Estimates for ideal, clean interfaces

With ML-r²SCAN+rVV10, we obtain for Sc(0001) on ZrC(110) (rock salt structure) (remark: this method has passed no lab check, and failed one on pairs that react) a work of separation of 4.24 J/m². With ML-r²SCAN+rVV10, we obtain for Fe (110)/ZrN (001) (remark: this method has passed no lab check, and failed one on pairs that react) a work of separation of 2.89 J/m².